A fitted model's guesses for known or invented materials (not calculations).

[ML-r2SCAN+rVV10] B2O3-La2O3-MgO-Nb2O5 glass (29.1 mol% MgO, 18.8 mol% La2O3 and 3.4 mol% Nb2O5, balance B2O3) (remark: a learned potential made the glass): formation energy per atom = -3.0 eV atom⁻¹